Estimates, from a fitted model

Columns: ML-estimated volume per atom [Å³/atom]; ML-estimated tensile modulus [GPa]; ML-estimated Debye temperature [K]; ML-estimated enthalpy of formation [eV/atom]; ML-estimated indentation hardness [GPa]
NiBe5 (F-43m) 8.22 254 882 -0.24 8.9
KRh(CO3)F 14.07 59 314 -1.69 3.52
Cs9Nb3Cd2Te14 43.2 16.8 108 -0.93 1.13
NdCr3B 14.36 166 388 -0.12 7.4
ordered Rb0.5Na0.5F2 16.04 25.0 228 -1.96 0.85
BeO4RbTa (Pnma, orthorhombic) 14.44 110 355 -2.92 7.4
Nb3Ge0.8Si0.2S6 19.26 117 351 -1.11 5.2
BaTm6Si7O24 12.94 158 467 -3.57 8.8
Cs2GdGaSi4O12 15.94 90 393 -3.04 6.8
CoRu6O4Br2H2 13.89 81 263 -0.56 4.75
Ba2AsAlO6 14.16 142 416 -2.86 8.0
Cs1.84Rb0.16KBiBr6 39.9 17.7 123 -1.53 0.52
Tb2I2Cl7 32.0 19.3 140 -1.91 1.00
H7C3SeN2O2 (P-1, triclinic) 9.99 19.9 280 -0.33 1.35
LiN3(H2S) 12.07 19.7 295 -0.05 1.12
HoCdPd2 18.78 91 215 -0.77 2.76
KLa(MoO4)2 14.85 72 314 -2.55 3.38
Na2Cu2Se3O9 13.94 46.6 295 -1.17 2.89
Ag2Cd(GeS3)2 22.3 45.6 221 -0.44 2.22
SmGe8Cu4 (P6/mmm) 16.70 127 328 -0.20 5.7
Cu0.9Zn1.1P2O7 10.95 116 473 -2.14 7.5
LiBeP3O9 11.89 87 547 -2.60 5.9
K9Yb3YP7S28 25.8 28.6 218 -1.26 1.69
Cu3Ge15F2 19.02 83 297 -0.19 3.88
GaTlP2Te6 31.2 26.1 139 -0.18 1.24
Sm2Re5Al9 16.61 204 354 -0.42 8.2
Cs2Ni4As4O15 14.41 80 343 -1.57 4.52
Ni3Bi 13.88 129 250 -0.02 3.35
ordered Rb0.5Li0.5YbF4 13.94 80 318 -3.91 3.51
LiDySe2O6 14.04 65 313 -1.99 3.36
K2ZnN4O8 13.87 37.1 293 -0.83 1.21
LiI3C8N6 20.3 14.6 173 0.38 1.88